Output of a DFT surrogate for known or invented materials:

With ML-r²SCAN+rVV10, we obtain for ML h-BN/Pd(111) a unrelaxed work of separation of 0.54 J/m².

Calculations on ML ZrNCl/Pt(100) with ML-r²SCAN+rVV10 yield a unrelaxed work of separation of 0.44 J/m².

With ML-r²SCAN+rVV10, we obtain for monolayer BiOI on Cd(10-10) a unrelaxed work of separation of 0.30 J/m².

With ML-r²SCAN+rVV10, we obtain for ML MoS2/Zr(10-10) a unrelaxed work of separation of 3.11 J/m².

Calculations on ML phosphorene/Os(0001) with ML-r²SCAN+rVV10 yield a unrelaxed work of separation of 3.72 J/m².

Calculations on ML HfSe2/RhTe2 with ML-r²SCAN+rVV10 yield a unrelaxed work of separation of 0.28 J/m².

Calculations on monolayer BiOBr on Rh(100) with ML-r²SCAN+rVV10 yield a unrelaxed work of separation of 0.76 J/m².

Calculations on ML PtTe2/TaC(100) with ML-r²SCAN+rVV10 yield a unrelaxed work of separation of 0.96 J/m².

Calculations on ML HfSe2/Hf(0001) with ML-r²SCAN+rVV10 yield a unrelaxed work of separation of 1.97 J/m².

With ML-r²SCAN+rVV10, we obtain for ML SnSe2/Rh(111) a unrelaxed work of separation of 3.25 J/m².

With ML-r²SCAN+rVV10, we obtain for ML Bi2Te3/AuAl2(111) a unrelaxed work of separation of 0.73 J/m².

Calculations on ML PbI2/Mo(110) with ML-r²SCAN+rVV10 yield a unrelaxed work of separation of 2.13 J/m².

Calculations on ML GaTe/As(0001) with ML-r²SCAN+rVV10 yield a unrelaxed work of separation of 0.21 J/m².

Calculations on monolayer MoTe2 on In(001) with ML-r²SCAN+rVV10 yield a unrelaxed work of separation of 0.41 J/m².

Calculations on monolayer ZrSe2 on Zn(10-10) with ML-r²SCAN+rVV10 yield a unrelaxed work of separation of 0.49 J/m².

Calculations on ML PtTe2/Os(10-10) with ML-r²SCAN+rVV10 yield a unrelaxed work of separation of 2.29 J/m².

With ML-r²SCAN+rVV10, we obtain for ML PdSe2/NiSi2(111) a unrelaxed work of separation of 1.84 J/m².

Calculations on ML h-BN/Ni(110) with ML-r²SCAN+rVV10 yield a unrelaxed work of separation of 0.89 J/m².

With ML-r²SCAN+rVV10, we obtain for ML MoSSe (S side down)/TiC(100) a unrelaxed work of separation of 0.48 J/m².

Calculations on ML ZrSe2/TiN(110) with ML-r²SCAN+rVV10 yield a unrelaxed work of separation of 1.49 J/m².

With ML-r²SCAN+rVV10, we obtain for ML arsenene/Hf(0001) a unrelaxed work of separation of 3.54 J/m².

Calculations on monolayer WS2 on Cu(100) with ML-r²SCAN+rVV10 yield a unrelaxed work of separation of 0.95 J/m².

With ML-r²SCAN+rVV10, we obtain for ML HfSe2/HfTe2 a unrelaxed work of separation of 0.23 J/m².

Calculations on ML PtTe2/Cd(0001) with ML-r²SCAN+rVV10 yield a unrelaxed work of separation of 0.57 J/m².